According to ML-r2SCAN, Co1 Ga10 La3 (Pmmm, No. 47) has a volume of 20.5 Å³ per atom.
At the ML-r2SCAN level, I1 O5 Sr2 (C2, No. 5) shows a volume of 16.4 Å³ per atom.
At the ML-r2SCAN level, Al2 Ca1 P2 Te1 (R3m, No. 160) shows a volume of 24.4 Å³ per atom.
According to ML-r2SCAN, Cr5 Fe3 Mo4 Ti1 V2 (Cm, No. 8) has a volume of 13.2 Å³ per atom.
At the ML-r2SCAN level, Nb6Fe9Ni2Rh3 (Cm) shows a volume of 13.8 Å³ per atom.
At the ML-r2SCAN level, Ba2 Ca1 Ru1 Sb3 (P3m1, No. 156) shows a volume of 33.8 Å³ per atom.
At the ML-r²SCAN+rVV10 level, B1 Mo1 O4 (P2_1/c, No. 14) shows a volume of 11.0 Å³ per atom.
According to ML-r2SCAN, Au1 Mo3 N5 (Pmm2, No. 25) has a volume of 11.5 Å³ per atom.
According to ML-r²SCAN+rVV10, Ag2 Cd1 Cl2 F2 (I4/mmm, No. 139) has a volume of 17.8 Å³ per atom.
According to ML-r2SCAN, F8 Fe1 Rh2 (C2/m, No. 12) has a volume of 12.2 Å³ per atom.
According to ML-r2SCAN, Ta2NiPt (P4mm) has a volume of 15.3 Å³ per atom.
At the ML-r²SCANh level, Cs4 Ge6 Sb1 Si2 (Cm, No. 8) shows a volume of 37.5 Å³ per atom.